Surrogate-model predictions

4H-SiC in P63mc, B on C's site next to F on C's site / estimated HSE06 (remark: shallow levels aren't counted) / ε(+2/0) above the valence band maximum 1.41 eV
wurtzite AlN, Fe_Al-C_i pair / ML-estimated HSE06 (remark: shallow levels aren't counted) / transition level above valence band (+1/0) 2.38 eV
monoclinic ZrO2 in P21/c, Na occupying one Zr site immediately neighbouring Al on the Zr sublattice / ML-HSE06 (remark: shallow levels aren't counted) / E(0/-1) − E_VBM 0.75 eV
wurtzite GaN, vacancy of Ga next to interstitial Be / estimated HSE06 (remark: shallow levels aren't counted) / ε(+2/+1) above the valence band maximum 0.02 eV
rhombohedral LaAlO3, nearest-neighbor pair of Sn replacing a La atom and Sn on the La site / ML-predicted HSE06 (remark: shallow levels aren't counted) / location of ε(0/-2) above the valence band edge 3.98 eV
β-Si3N4, Hf on Si's site next to a vacancy of Si / ML-HSE06 (remark: shallow levels aren't counted) / +1/0 ionization level above the VBM 0.12 eV
crystalline InGaZnO4, with Ga and Zn ordered in rows, Zn at a site normally held by In paired with one Na atom in place of a host Ga atom at nearest-neighbour distance / ML-estimated HSE06 (remark: shallow levels aren't counted) / transition level above valence band (+1/0) 0.29 eV
monoclinic HfO2, nearest-neighbor pair of an O atom at an interstitial site and a Fe interstitial / estimated HSE06 (remark: shallow levels aren't counted) / (+4/+3) level measured from the valence band maximum 0.66 eV
hafnon (HfSiO4), Te on the O sublattice with Ta occupying one Hf site as its nearest neighbour / estimated HSE06 (remark: shallow levels aren't counted) / +3/+1 ionization level above the VBM 1.41 eV
monoclinic Ga2O3, interstitial C next to a Na atom at an interstitial site / estimated HSE06 (remark: shallow levels aren't counted) / thermodynamic +2/+1 level above the valence band 2.83 eV
α-Al2O3 in R-3c, Nb at a site normally held by Al next to interstitial C / ML-estimated HSE06 (remark: shallow levels aren't counted) / thermodynamic charge transition level (-2/-3) from the valence band 7.9 eV
tetragonal SrTiO3, As-on-Ti substitution adjacent to N at a site normally held by O / ML-HSE06 (remark: shallow levels aren't counted) / ε(+3/0) referenced to the valence band edge 1.59 eV